Machine-learning estimates, not calculations

Task: estimate the ML-estimated r2SCAN+rVV10 result for cubic LiGa(111) on a rhombohedral Ba3V2O8(0001) substrate (remark: this method failed a lab check: work of separation).
Answer: interfacial work of separation 0.88 J m-2

Q: What does ML-estimated r2SCAN+rVV10 give for orthorhombic ScSi(111) on a cubic NbC(100) substrate?
A: The interfacial work of separation is 2.06 J m-2.

Q: What does ML-estimated r2SCAN+rVV10 give for tetragonal Mn2Au(001) on a cubic KBr(110) substrate (remark: this method failed a lab check: work of separation)?
A: The interfacial work of separation is 0.45 J m-2.

Task: estimate the ML-estimated r2SCAN+rVV10 result for cubic CaS(100) on a tetragonal Cu2ZnGeSe4(001) substrate.
Answer: interfacial work of separation 0.78 J m-2

Task: estimate the ML-estimated r2SCAN+rVV10 result for cubic TiN(100) on a hexagonal Ti3Se4(10-10) substrate.
Answer: interfacial work of separation 1.37 J m-2

Task: estimate the ML-estimated r2SCAN+rVV10 result for orthorhombic LaRh(001) on a rhombohedral Bi2Se3(0001) substrate (remark: this method failed a lab check: work of separation).
Answer: interfacial work of separation 1.69 J m-2

Task: estimate the ML-estimated r2SCAN+rVV10 result for Pm-3m NbIr3(110) on Fm-3m NaCl(110) (remark: this method failed a lab check: work of separation).
Answer: interfacial work of separation 1.18 J m-2

Task: estimate the ML-estimated r2SCAN+rVV10 result for cubic YPo(100) on a cubic VTc(100) substrate.
Answer: interfacial work of separation 2.46 J m-2

Task: estimate the ML-estimated r2SCAN+rVV10 result for TaN(10-10) (P-62m) on a tetragonal TiAlN2(001) [rock salt (100)] substrate.
Answer: interfacial work of separation 4.02 J m-2

Q: What does ML-estimated r2SCAN+rVV10 give for orthorhombic NiSi(011) on a tetragonal NbP(001) substrate?
A: The interfacial work of separation is 4.03 J m-2.

Q: What does ML-estimated r2SCAN+rVV10 give for cubic YB12(111) on a cubic K(110) substrate?
A: The interfacial work of separation is 1.41 J m-2.

Q: What does ML-estimated r2SCAN+rVV10 give for cubic FeNi3(110) on a tetragonal NbGa3(001) substrate?
A: The interfacial work of separation is 4.16 J m-2.

Q: What does ML-estimated r2SCAN+rVV10 give for cubic Co(100) on a monoclinic CoGe(110) substrate?
A: The interfacial work of separation is 3.73 J m-2.

Q: What does ML-estimated r2SCAN+rVV10 give for monoclinic CuAl(001) on a rhombohedral Ge4As2Te7(0001) substrate (remark: this method failed a lab check: work of separation)?
A: The interfacial work of separation is 1.04 J m-2.

Q: What does ML-estimated r2SCAN+rVV10 give for orthorhombic Cu3Sn(001) on an orthorhombic BaMgF4(010) substrate (remark: this method failed a lab check: work of separation)?
A: The interfacial work of separation is 0.31 J m-2.

Q: What does ML-estimated r2SCAN+rVV10 give for trigonal Mg4Nb2O9(0001) on a hexagonal MgTe(10-10) substrate?
A: The interfacial work of separation is 0.83 J m-2.

Task: estimate the ML-estimated r2SCAN+rVV10 result for rhombohedral ZnSnF6(01-12) on an orthorhombic Rh2O3(100) substrate.
Answer: interfacial work of separation 0.92 J m-2

Task: estimate the ML-estimated r2SCAN+rVV10 result for Al-terminated Ta2AlC(0001) with an AgMg(110) overlayer (remark: this method has passed no lab check, and failed one on pairs that react).
Answer: interfacial work of separation 2.4 J m-2

Task: estimate the ML-estimated r2SCAN+rVV10 result for Ibam Ti6Ge5(010) on P6222 TaGe2(10-11).
Answer: interfacial work of separation 3.21 J m-2

Q: What does ML-estimated r2SCAN+rVV10 give for cubic RbF(100) on an orthorhombic RuSb2(010) substrate?
A: The interfacial work of separation is 0.23 J m-2.

Q: What does ML-estimated r2SCAN+rVV10 give for hexagonal SrCuAs(10-10) on a tetragonal ZnAl2Te4(100) substrate?
A: The interfacial work of separation is 0.6 J m-2.

Q: What does ML-estimated r2SCAN+rVV10 give for tetragonal Zr2Ni(101) on an orthorhombic ZrGe2(021) substrate?
A: The interfacial work of separation is 3.38 J m-2.

Task: estimate the ML-estimated r2SCAN+rVV10 result for orthorhombic Ir3Si4(100) on a cubic CuBr(100) substrate (remark: this method failed a lab check: work of separation).
Answer: interfacial work of separation 1.36 J m-2

Q: What does ML-estimated r2SCAN+rVV10 give for rhombohedral TlBiTe2(10-14) on a tetragonal ZrSiO4(110) substrate?
A: The interfacial work of separation is 0.37 J m-2.